Task: estimate the ML-r²SCAN+rVV10 result for monolayer SnO on Zn(0001).
Answer: unrelaxed work of separation 0.4 J/m²

Task: estimate the ML-r²SCAN result for a-In0.14Sn0.1As0.11Se0.65 (remark: a learned potential made the glass).
Answer: static dielectric constant 16

Task: estimate the ML-r²SCAN result for La5Pt2In (space group I4/mcm).
Answer: plasma frequency 2.1 eV

Task: estimate the ML-r²SCAN with hybrid band edges result for an a-Y0.6La0.4O1.5/ML WSe2 gate stack (remark: a learned potential made the glass; this method failed a lab check).
Answer: electron barrier 2.9 eV

Task: estimate the ML-RPBE result for the (010) surface plane of ordered Ga0.2Al0.8Sb (space group Imm2).
Answer: adsorption energy of H by RPBE 0.6 eV

Task: estimate the ML-GW (G₀W₀@HSE06) result for PaVO5 (space group Pbcm).
Answer: predicted band gap 4.1 eV

Q: What does an ML model of the study of adsorption in HSE06 (starting from r²SCAN's structures) give for the (10-10) surface plane of Ti2SiC MAX phase?
A: The adsorption energy of CO by HSE06 is -1.3 eV.

Q: What does ML-r²SCAN+rVV10 give for Cd (0001)/CaCO3 (10−14) (remark: this method failed a lab check)?
A: The work of separation is 0.4 J/m².